| compound | symmetry | method | static relative permittivity |
|---|---|---|---|
| Ag2TiSe2Te | Cmc21 | ML-r²SCAN and r²SCAN+rVV10 | 13.2 |
| CrLi<sub>2</sub>Cl<sub>6</sub> | P2<sub>1</sub>/c | ML-r²SCAN+U and HSE06 | 9.9 |
| MoYN<sub>3</sub> | Pna2<sub>1</sub> | ML-r²SCANh | 40.6 |
| WCoBa<sub>2</sub>O<sub>6</sub> | P-1 | ML-r²SCAN+U and HSE06 | 22.1 |
| Pt<sub>2</sub>MgMnO<sub>6</sub> | Cmmm | ML-r²SCAN and HSE06 | 12.0 |
| Ga<sub>2</sub>Ge<sub>2</sub>S<sub>7</sub> | Imm2 | ML-r²SCAN and r²SCAN+rVV10 | 8.9 |
| YPO4 | P21/c | ML-r2SCAN meta-GGA | 11.6 |
| Ta<sub>3</sub>BiO<sub>9</sub> | C2/m | ML-r²SCAN and PBEsol | 74 |
| ordered HfMo<sub>0.5</sub>W<sub>0.5</sub>O<sub>5</sub> | P2<sub>1</sub> | ML-r²SCANh | 13.9 |
| HoAgTe2 | P212121 | ML-r2SCAN meta-GGA | 18.3 |
| CaMnFe4O8 | F-43m | ML-r²SCAN+U and HSE06 | 16.4 |
| IrInFeS<sub>5</sub> | Cc | ML-r²SCAN and r²SCAN+rVV10 | 18.5 |
| C16H12Cl2CrN8 | P-1 | ML-r²SCAN+rVV10 and HSE06 | 4.05 |
| Mo<sub>2</sub>AgYO<sub>8</sub> | P-1 | ML-r²SCAN and HSE06 | 13.7 |
| Sr4RuO6 | R-3c | ML-r²SCANh | 14.7 |
| TiInO<sub>3</sub> | P2/m | ML-r²SCAN+U and HSE06 | 26.0 |